Learned estimates of DFT results for real and hypothetical materials:

Formula & Space group & Case & Functional & Remark & Result \\
\hline
I$\bar{4}$2d ZnSnP$_{2}$(110) on P4/nmm CaHCl(001) & - & - & ML-r²SCAN+rVV10 with HSE06 band edges & - & VBM of ZnSnP$_{2}$ relative to CaHCl 1.8 eV \\
Mg2GeSiN4 & P21 & (10-1) surface, from the bulk band edges & ML-HSE06 & - & valence band maximum below the vacuum level 6.0 eV \\
ZrRhGe & P$\bar{6}$2m & - & ML-r2SCAN & - & unscreened plasma frequency 2.9 eV \\
crystalline Nb3TaC4 on amorphous HfO2 & - & - & ML-r2SCAN & a learned potential made the glass & unrelaxed work of separation 1.7 J m-2 \\
LiAl$_{3}$ON$_{3}$H & C2/m & O interstitial, in the growth that favours it most & ML-r²SCAN with HSE06 band edges & further charges may be stable & formation energy with the Fermi level at midgap 3.4 eV \\
LuBa$_{2}$WCr$_{4}$ & Fd$\bar{3}$m & (211) facet & ML-r2SCAN & - & γ$_{surf}$ 0.7 J m-2 \\
BiPb/a-ZrO$_{2}$ & - & - & ML-r2SCAN & a learned potential made the glass; this method failed a lab check & metal gate effective work function 4.2 eV \\
CuZrNS & R$\bar{3}$m & - & ML-r2SCAN & - & r2SCAN high-frequency relative permittivity 10 \\
SrEuF$_{6}$ & P$\bar{1}$ & - & ML-r2SCAN & - & hole eff. mass 7 m_e \\
Al(111)/BaO(110) & - & - & ML-r²SCAN+rVV10 & this method failed a lab check & work of separation W$_{sep}$ 1.4 J m-2 \\
crystalline Pt$_{3}$Zr/a-ZrO$_{2}$, with 2 O/nm² at the interface & - & - & ML-r2SCAN & a learned potential made the glass & unrelaxed work of separation 3.9 J m-2 \\
amorphous 28.9Y$_{2}$O$_{3}$-19.3Al$_{2}$O$_{3}$-26.7SiO$_{2}$-25.2TiO$_{2}$ (mol%) & - & - & ML-r²SCAN with HSE06's shift & a learned potential made the glass; this method failed a lab check & estimated optical band gap E$_{g}$ from the Tauc plot 4.6 eV \\